Estimates, from a fitted model

# ML-estimated optical dielectric constant
Cd₀.₉Mn₁.₁GeO₄ is 3.70
NdFeNO is 8.4
caesium ozonide is 2.50
Ho2BCoO6 is 4.16
FeBi₁.₉₅Sb₀.₀₅O₄ is 5.4
Hg₀.₇₅Zn₀.₂₅Br₂ is 3.91
HoBeF₅ is 2.05
Al₂FeSe₄ is 6.0
BaGa4Te7 is 8.2
Na₁₅In₃HgTe₁₃ is 5.5
Ge2Bi2Te4Se (space group R-3m) is 34.2
Yb₂NiS₄ (space group I4/mmm, no. 139) is 8.4
Ga₁.₉₆Sn₀.₀₄O₃ is 3.59
Sr3P2 is 7.3
Mg₀.₈₈Fe₀.₁₂O is 3.18
Mn₀.₀₆FeCo₀.₉₄O₃ is 7.6
Na₃Zn₃BrF₁₂ is 1.97
Ga6Cu7Se13 is 7.7